Estimates, from a fitted model

# ML-estimated band gap E_g [eV]; ML-estimated coefficient of thermal conductivity [W/mK]; ML-estimated relative permittivity
Bi₁.₈₅B₀.₁₅Te₁.₃S₁.₇ is 0.47, 0.53, 72
Rb2PdCl2Br2 [Cmce] is 1.70, 0.91, 4.90
Na₉Fe₂P₅ (sodium iron phosphide) is 0.69, 2.30, 13.0
Bi₀.₉In₀.₁SI is 1.51, 0.61, 38.2
Na₂Hg₃Pb₂S₈ (sodium mercury lead sulfide) is 1.89, 0.65, 20.8
GdNb₂BiO₈ (gadolinium niobium bismuth oxide) is 3.65, 1.52, 32.9
NaYbSe₁.₈₅S₀.₁₅ [R3̄m] is 1.89, 1.54, 12.8
BiOCl0.45Br0.55 is 2.87, 0.95, 43.4